Surrogate-model predictions for known or invented materials (not calculations)

Compound & Space group & Case & Method & Result \\
\hline
digallium trisulfide & I$\bar{4}$ & temperature: 300 & ML-r2SCAN+rVV10 & Tr(κ$_{L}$)/3 of the isotopically pure material at 300 K (BTE, r2SCAN functional) 11 W/mK \\
indium vanadium fluoride In$_{3}$V$_{2}$F$_{9}$ & R$\bar{3}$c & at 300 K & ML-r2SCAN+U & κ$_{L}$ (isotopically pure) 0.7 W/mK \\